Estimates, from a fitted model

ML-estimated longitudinal sound speed [km/s]:
Cd2.99Y0.01Sb1.41Bi0.59 = 2.82
Fe5Ni [P-3m1] = 5.6
Hf5Si4 = 5.2
Ag2S0.95Te0.05 = 3.06
Ag2Se0.92S0.08 = 3.04
Ca7Mg2Cd3Sb8 = 3.99
LaCd2 = 3.21
Na8Zn13.81Cu4.19Sb28 [Pm-3n] = 3.45
K8Cd14.3Ag3.7Sb28 = 2.97
Na4Sn0.5Ge0.5Te3 = 2.89
Zr2TiC = 6.0
Na1.34Sr1.66CdSb2 = 3.51
Cu4SnAs3 = 4.04
CuMgGaSe3 = 4.34
Mg2Si0.39Sn0.6Bi0.0099As0.0001 = 5.7
RbN = 2.99